Estimates for ideal, clean interfaces

Q: What does ML-r2SCAN+rVV10 give for an α-CaF2 (111)/orthorhombic Pb3O4 (100) junction?
A: The ideal work of separation is 0.54 J/m².

Task: estimate the ML-r2SCAN+rVV10 result for a cubic K2SnCl6 (110)/tetragonal SnO2 (110) junction.
Answer: ideal work of separation 0.54 J/m²

Q: What does ML-r2SCAN+rVV10 give for Ama2 Sr2SnS4(100) on Fm-3m CsF(110)?
A: The ideal work of separation is 0.73 J/m².

Task: estimate the ML-r2SCAN+rVV10 result for P63/mmc Tm(0001) on R-3m KNdS2(10-11) (remark: this method failed a lab check: work of separation).
Answer: ideal work of separation 1.18 J/m²

Task: estimate the ML-r2SCAN+rVV10 result for a cubic BP (110)/trigonal BeF2 (10-10) junction.
Answer: ideal work of separation 1.15 J/m²

Q: What does ML-r2SCAN+rVV10 give for Pm-3m SrHg(100) on Pnma Sb2S3(101) (remark: this method failed a lab check: work of separation)?
A: The ideal work of separation is 1.76 J/m².

Task: estimate the ML-r2SCAN+rVV10 result for P63/mmc Tl(10-10) on P63/mmc Al5C3N(0001) (remark: this method failed a lab check: work of separation).
Answer: ideal work of separation 0.58 J/m²

Q: What does ML-r2SCAN+rVV10 give for an orthorhombic TiGe2 (001)/body-centered cubic Nb (110) junction?
A: The ideal work of separation is 4.05 J/m².